Estimated by a model fitted to DFT

Q: What does ML-predicted HSE06 give for the Hf_Zr substitutional defect and substitutional Cd on the Zr site on neighbouring sites in monoclinic ZrO2 [P21/c]?
A: The complex binding energy for total charge -2 is 0.05 eV.

Q: What does surrogate HSE06 give for interstitial F beside a La_Ga substitution in β-Ga2O3?
A: The neutral-state association energy is 0.68 eV.

Q: What does estimated HSE06 give for the Ca_Al-Cl_i pair in wurtzite AlN [P63mc]?
A: The binding energy (positive if they attract) (Ca_Al(-1) + Cl_i(+1) → Ca_Al–Cl_i(0)) is 1.08 eV.

Q: What does ML-HSE06 give for an interstitial Li atom directly beside one Mo atom in place of a host C atom in 4H-SiC?
A: The binding energy, neutral complex from neutral partners is 1.38 eV.